These calculated values have been blurred a little, so none is exact

At the approximate HSE06 level, In substituting for Hf paired with a single S atom replacing O at nearest-neighbour distance in monoclinic HfO2 (remark: a level of In_Hf–S_O may be missing) shows an association energy for In_Hf(-1) + S_O(+2) → In_Hf–S_O(+1) of 0.87 eV.
At the approximate HSE06 level, the F-on-O substitution immediately neighbouring Mg substituting for Al in θ-Al2O3 shows a binding energy (positive if they attract) (F_O(+1) + Mg_Al(-1) → F_O–Mg_Al(0)) of 1.18 eV.